# ML estimates for possibly hypothetical materials (not calculations)

Compound	Theory	Remark	E-modulus [GPa]
amorphous Cr52Si48	ML-r2SCAN meta-GGA	a learned potential made the glass; the modulus is about 15% above a fully relaxed glass's	163
a-Ta₀.₅₅Sr₀.₁₉Zr₀.₁₈Si₀.₀₈O₂.₀₈	ML-r2SCAN+rVV10	a learned potential made the glass	86